Surrogate-model predictions

Crystal	Symmetry	Case	Functional	Remark	Result
CaF2	-	-1 state of Br(i), fluorite-type	surrogate r2SCAN	-	energy barrier for diffusion (excluding formation) 0.79 eV
zinc-blende AlAs	-	Te occupying one As site with the W-on-Al substitution as its nearest neighbour	ML-HSE06	-	fixed-charge binding energy (q = +1) 0.4 eV
α-Al2O3	-	B on Al's site next to I on O's site	ML-predicted HSE06	shallow levels aren't counted	location of ε(-1/-3) above the valence band edge 7.69 eV
wurtzite ZnO	-	nearest-neighbor pair of a sodium atom at an interstitial site and nitrogen on the oxygen site	surrogate HSE06	-	binding energy, neutral complex from neutral partners 1.81 eV
ZnSe	F-43m	Ru interstitial carrying total charge +1, zinc-blende	ML-predicted r2SCAN	-	activation energy for migration 0.55 eV
baddeleyite (ZrO2)	-	complex of Mg at a Zr site and an O atom at an interstitial site	estimated HSE06	-	fixed-charge binding energy (q = -4) -0.42 eV
c-BN	-	C_N-Cl_N complex	estimated HSE06	-	binding energy of the pair in charge state +1 1.57 eV
bulk 2H-WS2	-	Lu_W substitution next to a P atom occupying a W site	estimated HSE06	-	binding energy of the -1 complex 0.37 eV
zinc-blende ZnTe	-	V_Zn-F_i complex	ML-estimated HSE06	shallow levels aren't counted	transition level for -2/-3 relative to the VBM 1.25 eV
wurtzite AlN	P63mc	complex of a Ti atom occupying an Al site and an O atom at an interstitial site	ML-HSE06	shallow levels aren't counted	+1/-1 charge-state transition energy above the VBM 2.35 eV
3C-SiC	-	W_Si–V_Si complex in the +1 charge state	ML-estimated r2SCAN	-	migration energy 5.12 eV
rutile GeO2	P42/mnm	nearest-neighbor pair of a Na_Ge substitution and As replacing a Ge atom	ML-estimated HSE06	shallow levels aren't counted	CBM-referenced depth of ε(+1/0) 3.23 eV
alpha-quartz SiO2	P3221	P on Si's site next to Y on Si's site	ML-predicted HSE06	shallow levels aren't counted	E(0/-2) − E_VBM 6.66 eV
zircon, ZrSiO4	-	first-neighbour pair formed by the Ca_Si substitutional defect and Fe on the Si sublattice	ML-predicted HSE06	shallow levels aren't counted	transition level below conduction band (-2/-3) 3.89 eV
hafnon (HfSiO4)	-	complex of one Sn atom in place of a host Si atom and the Fe_i defect at nearest-neighbour separation	surrogate HSE06	shallow levels aren't counted	(0/-2) level measured from the valence band maximum 5.63 eV
crystalline InGaZnO4, with Ga and Zn ordered in rows	-	N_O-Nb_Ga pair	ML-estimated HSE06	-	complex binding energy for total charge +2 -0.16 eV
zinc-blende SiGe	-	interstitial F next to interstitial Fe, an ordered alloy	ML-estimated HSE06	-	Fermi-level-dependent binding energy at the valence band's top -0.01 eV
diamond-cubic Ge	-	Te-on-Ge substitution and a single Ga atom replacing Ge side by side	ML-estimated HSE06	-	binding energy (positive if they attract) (Ga_Ge(-1) + Te_Ge(+2) → Ga_Ge–Te_Ge(+1)) 0.83 eV
CuAu-I ordered InGaAs2	P-4m2	C on the As sublattice paired with the Mn-on-Ga substitution at nearest-neighbour distance, an ordered alloy	ML-predicted HSE06	-	complex binding energy, C_As(-1) + Mn_Ga(0) → C_As–Mn_Ga(-1) 0.03 eV
hexagonal La2O3	-	B at the La position paired with vanadium at an interstitial site	ML-predicted HSE	-	association energy for B_{La}′′ + vanadium_{i}× → (B_{La}-vanadium_{i})′′ (isolated defects minus complex) 2.19 eV
wurtzite GaN	P63mc	interstitial H atom as a nearest neighbour of one Sr atom in place of a host Ga atom	ML-estimated HSE06	-	binding energy (positive if they attract) (Fermi level at the conduction band's bottom) 0.72 eV
ZnS	F-43m	Hf hopping via vacancies, zinc-blende, on Zn's site, paired with a vacancy of Zn, charge -2	estimated r2SCAN	-	migration barrier 1.63 eV
HfO2	P21/c	0 state of interstitial Cd atoms, monoclinic	ML-HSE06	-	migration barrier 2.17 eV
zinc-blende GaAs	F-43m	complex of arsenic replacing a gallium atom and a vacancy on the gallium site	ML-HSE06	-	binding energy of the complex formed via As_Ga(+2) + v_Ga(-2) → As_Ga–v_Ga(0) 1.36 eV